# Machine-learning estimates for materials that may not exist (not calculations)

When orthorhombic ordered GaSb0.25As0.25P0.5 (Pmn21, no. 31) is calculated with ML-HSE06, the predicted band gap Eg is 1.44 eV.
When monoclinic Cs3LiV2O7 (cesium lithium vanadium oxide) (C2/m, no. 12) is calculated with ML-HSE06, the predicted band gap Eg is 5.17 eV.